Estimates, from a fitted model

Table. ML-estimated Debye temperature [K].
SiNiSn: 323
SnV: 344
SiMo: 598
Tl$_5$Se$_3$: 99.1
SmCu2P2 (I4/mmm): 344
Hf5Ga1.21Sn1.79: 261
Zn$_3$YbP$_3$: 330
Ag$_2$SrSiSe$_4$: 183
Cr$_6$LuC$_6$: 635
HfCoAs$_{0.02}$Sb$_{0.98}$: 343
KCoS: 253
Ti$_{0.75}$Hf$_{0.25}$RhSb: 316
InTiCo$_2$: 391
CoSb1.8As1.2: 334
Sn$_2$Al$_2$Ca: 283
K$_6$Fe$_6$C: 178
K5Ge2As (I4/mcm): 192
Cu$_3$Y$_2$Si$_5$: 470
Ba0.85Ru0.4Ir3.6As12: 309
SnNi3C: 326
MgTi$_6$Sn$_6$: 358
Rb2CuI4: 101
Ag$_2$NaNbS$_4$: 173
TiO$_{0.735}$S$_{0.245}$: 570